These calculated values have been blurred a little, so none is exact.

Within the approximate r2SCAN+rVV10 with HSE06 band edges approximation, the valence band discontinuity ΔEv (positive if higher in the film) for P63mc CdS(10-10) on I4/mmm Nd2O2Te(101) (remark: 4f levels left out) takes the value -1.4 eV.
Turning to a P–C defect pair (P_Si–C_N) in sinoite (disilicon dinitride oxide), the approximate HSE06 metastable (1-/2-) double acceptor level above the valence band amounts to about 4.51 eV.
Approximate HSE06 | the copper interstitial at the interface between In0.5Al0.5P and the In0.5Ga0.5P(001) substrate (1.55 x 10^14 cm^-2) | bulk-to-interface segregation energy ΔE_seg (In0.5Al0.5P bulk reference) | 0.0 eV
The binding energy (positive if bound) for neutral pair from neutral constituents that approximate HSE06 assigns to a F–Al defect pair (F_i–Al_Zr) in monoclinic zirconium oxide (remark: Al_Zr–F_i(0) can rearrange into a lower defect; Al_Zr–F_i can rearrange into a lower defect; the host may rearrange around F_i(0); F_i can rearrange into a lower defect) is about 1.8 eV.
Going by approximate r2SCAN+rVV10 with HSE06 band edges, the electron barrier height for Cu(111) on Ti-ended CaTiO3(010) (orthorhombic perovskite structure) should be 0.31 eV.
The (1+/0) donor level above the valence band that approximate r2SCAN assigns to an arsenic–aluminum divacancy (V_As–V_Al) in aluminum arsenide (AlAs) is 0.72 eV.
With the approximate HSE06 + SOC functional, the valence band discontinuity ΔEv (positive if higher in the first layer) for In0.375Al0.625As0.5625P0.4375/InP on InP(001) works out to 0.10 eV.
